Machine-learning estimates, not calculations

Pt3Sn(111)/N-terminated Ta2N(11−21) (ε-Fe2N structure) interface; estimated r2SCAN+rVV10 (remark: this method has passed no lab check, and failed one on pairs that react); work of separation: 2.26 J/m²
CsCl-type ErMg(110) grown on L12 Ni3Si(100); estimated r2SCAN+rVV10; work of separation: 3.94 J/m²
Fdd2 Au2O3(110) on Cmc21 BaZnF4(010); estimated r2SCAN+rVV10; work of separation: 1.1 J/m²
face-centered cubic Ag(100) grown on tetragonal HfSiS(001); estimated r2SCAN+rVV10; work of separation: 0.84 J/m²
P63/mmc NiSb(10-10) on Fm-3m LaTe(100); estimated r2SCAN+rVV10; work of separation: 1.3 J/m²
hexagonal YGa2(10-11) grown on orthorhombic Pd3S(001); estimated r2SCAN+rVV10; work of separation: 2.87 J/m²
hexagonal Ru(0001) grown on β-BeO2H2(101); estimated r2SCAN+rVV10 (remark: this method failed a lab check: work of separation); work of separation: 0.64 J/m²
hexagonal Ru(10-10) grown on orthorhombic InI(010); estimated r2SCAN+rVV10 (remark: this method failed a lab check: work of separation); work of separation: 1.67 J/m²
bct In(110) grown on trigonal CaMg2As2(0001); estimated r2SCAN+rVV10 (remark: this method failed a lab check: work of separation); work of separation: 0.68 J/m²
hexagonal close-packed Lu(10-10) grown on NaCl-type TbN(100); estimated r2SCAN+rVV10 (remark: this method failed a lab check: work of separation); work of separation: 2.5 J/m²
cubic CoAl(110) grown on tetragonal PdHg(101); estimated r2SCAN+rVV10; work of separation: 2.64 J/m²
orthorhombic In4Se3(010) grown on cubic InP(100); estimated r2SCAN+rVV10; work of separation: 0.43 J/m²
cubic VH2(111) grown on tetragonal Nb5Si3(110); estimated r2SCAN+rVV10; work of separation: 3.24 J/m²
β-Co(100) grown on tetragonal Ba2PbO4(112); estimated r2SCAN+rVV10 (remark: this method failed a lab check: work of separation); work of separation: 2.14 J/m²
orthorhombic Ir2Si(010) grown on rhombohedral ZnTiO3(10-14); estimated r2SCAN+rVV10 (remark: this method failed a lab check: work of separation); work of separation: 1.28 J/m²
hexagonal VP(10-10) grown on hexagonal Tm(0001); estimated r2SCAN+rVV10; work of separation: 3.3 J/m²
K(110) on ZrO2(110) (polar orthorhombic hafnia structure); estimated r2SCAN+rVV10 (remark: this method failed a lab check: a work of adhesion's change between two substrates); work of separation: 0.61 J/m²
Fd-3m LaRu2(110) on Pm-3m Ni3Ge(100); estimated r2SCAN+rVV10; work of separation: 4.29 J/m²
tetragonal CuAl2(110) grown on high-temperature BaSiO3(001); estimated r2SCAN+rVV10 (remark: this method failed a lab check: work of separation); work of separation: 1.05 J/m²
tetragonal CoSn2(101) grown on tetragonal XeF2(101); estimated r2SCAN+rVV10 (remark: this method failed a lab check: work of separation); work of separation: 1.82 J/m²
TiO2(112) (I41/amd) grown on cubic BeSe(110); estimated r2SCAN+rVV10; work of separation: 1.13 J/m²
hexagonal Ta4AlC3(0001) grown on tetragonal TaAs(103); estimated r2SCAN+rVV10; work of separation: 3.54 J/m²
tetragonal TiAl(110) grown on cubic ZrRh3(110); estimated r2SCAN+rVV10; work of separation: 4.76 J/m²
CrSi2-type NbGe2(10-11) grown on cubic LaPt2(111); estimated r2SCAN+rVV10; work of separation: 2.85 J/m²
Cu3Au(111) on MoN-ended MoN(11−20) (δ-MoN structure); estimated r2SCAN+rVV10 (remark: this method has passed no lab check, and failed one on pairs that react); work of separation: 2.76 J/m²
face-centered cubic Ag(100) grown on rhombohedral CuRhO2(10-14); estimated r2SCAN+rVV10 (remark: this method failed a lab check: work of separation); work of separation: 1.7 J/m²
hexagonal MoSe2(0001) grown on trigonal BaMg2Bi2(10-11); estimated r2SCAN+rVV10; work of separation: 0.35 J/m²
orthorhombic Pd3Te2(010) grown on cubic MnS(100); estimated r2SCAN+rVV10 (remark: this method failed a lab check: work of separation); work of separation: 0.95 J/m²
cubic K2Se(110) grown on rhombohedral SrCeN2(10-14); estimated r2SCAN+rVV10; work of separation: 0.67 J/m²
orthorhombic Ir2Si(010) grown on cubic Ir(100); estimated r2SCAN+rVV10; work of separation: 5.09 J/m²
Os(0001)/KMgF3(110) (cubic perovskite structure) interface; estimated r2SCAN+rVV10 (remark: this method failed a lab check: a work of adhesion's change between two substrates); work of separation: 0.56 J/m²
P42/mnm SnO2(100) on R-3c IrF3(10-11); estimated r2SCAN+rVV10; work of separation: 0.81 J/m²